Estimated by a model fitted to DFT

We ran surrogate r2SCAN+rVV10 on a film of CuAu(101) on TiO2-terminated cubic perovskite-structured SrTiO<sub>3</sub>(001) (remark: this method failed a lab check: a work of adhesion's change between two substrates) and found that its work of separation is 1.09 J m-2.
We ran surrogate r2SCAN+rVV10 on V<sub>3</sub>Sb(100) (Pm-3n)/MoSi<sub>2</sub>(001) (I4/mmm) and found that its work of separation is 3.53 J m-2.